Estimates from a network trained on simulations for real and hypothetical materials (not first-principles results).

With ML-r2SCAN+rVV10, we obtain for K6Pd3Br4Cl2F6 (Cmmm) a mean electron mass of 1.4 m_e. Calculations on LaZnBi2 (I4/mmm) with ML-r2SCAN+rVV10 yield an estimated band gap of 0.0 eV. With ML-HSE06, we obtain for Sc2Cr3Al (R-3m) an estimated band gap of 0.0 eV. With ML-r²SCAN, we obtain for SrRe2O8 (P-3m1) a mean electron mass of 2.3 m_e. With ML-HSE06, we obtain for As13O22 (Amm2) an estimated band gap of 2.6 eV. With ML-r2SCAN+rVV10, we obtain for the Ru(0001)/Nb2C(01−12) (anti-CdI2 structure) interface (remark: this method failed a lab check) a work of separation of 4.2 J/m². Calculations on LiAcMo6Se6S2 (P1) with ML-r2SCAN+rVV10 (remark: without LO-TO splitting) yield a top optical phonon of 424 cm-1. With ML-r²SCAN, we obtain for crystalline ReNb on amorphous Al2O3 with 7 O/nm² between them (remark: a learned potential made the glass; this method failed a lab check) an effective work function of 4.6 eV. With ML-r²SCAN, we obtain for MoSbOF9 (P2_1/c) an electronic permittivity by r2SCAN of 2.2. With ML-r²SCAN, we obtain for YHfZn6Se6 (P4/mmm) a bulk modulus of 65 GPa. With ML-r²SCAN, we obtain for a (010)-oriented surface of GdSbCr2O6 (Pmn2_1) an ionization energy of 5.1 eV. With ML-r²SCAN, we obtain for KY(TeO3)2 (Pnma) (at 300 kelvin) an isotopically pure lattice thermal conductivity of 1.0 W/(m K). With ML-r2SCAN+rVV10, we obtain for Y6MgTe8 (Fm-3m) a plasma frequency of 3.7 eV. With ML-HSE06, we obtain for a (01-15)-oriented surface of TiGe2N4 (R-3m) (from the bulk band edges) an ionization energy of 6.3 eV. Calculations on monolayer GeSe on CoSi2(111) with ML-r2SCAN+rVV10 yield a unrelaxed work of separation of 1.2 J/m². With ML-DD-r2SCANH with spin-orbit coupling, we obtain for Ba2CaNpO6 (P2_1/c) an estimated band gap of 5.1 eV. Calculations on MgAl4Zn3Ag4O12 (C2/c) with ML-HSE06 yield an electronic permittivity of 4.0. With ML-r²SCAN, we obtain for NbWO5 (C2/c) an estimated band gap of 0.3 eV. Calculations on amorphous Fe35B34La22W9 oxide with ML-r²SCAN (remark: a learned potential made the glass) yield a static dielectric constant of 13. Calculations on the (100) surface of Pt4Os3O14 (Cmmm) with ML-RPBE yield an adsorption energy of H2O by RPBE of -0.9 eV. Calculations on Fm-3m TiN(100) on R3m KNO3(11-20) with ML-r2SCAN+rVV10 with HSE06 band edges (remark: this method failed a lab check) yield an electron barrier of 0.6 eV. With ML-r²SCAN, we obtain for Np2NbGe10Rh6 (C222) a plasma frequency of 2.1 eV. With ML-r²SCAN, we obtain for Ti3Al3V3Si3Ge2 (P31m) (remark: without LO-TO splitting) a top optical phonon of 441 cm-1. With ML-r2SCAN+U and HSE06, we obtain for BaSn6Pb2O15 (Pc) an electronic permittivity of 4.3.